compound & symmetry & theory & electron effective mass including polaronic renormalisation [mₑ] \\
\hline
YFeMoO6 & P312 & ML-r²SCAN & 5.2 \\